| compound | symmetry | theory | remark | result |
|---|---|---|---|---|
| Ni5InGa2 (105) | I4/mmm | ML-DFT (r2SCAN) | - | surface formation energy 1.47 J/m² |
| As16Sb37Se36S11 glass (at.%) | - | ML-r2SCAN+rVV10 | a learned potential made the glass | modulus of elasticity 20.6 GPa |
| Ag(111) bonded to M′-fergusonite-type YTaO4(010) | - | ML-r2SCAN+rVV10 with HSE06 band edges | - | Schottky barrier height for electrons 1.19 eV |
| VMn2Au (111) | P4/mmm | ML-RPBE | - | RPBE ΔE_ads(*H) -0.53 eV |